# Neural-network predictions for real and hypothetical materials

We ran ML-r2SCAN+rVV10 on the (102) surface of MgBeZn2Se4 (I-42m) (from the bulk band edges) and found that its ionization energy is 6.1 eV.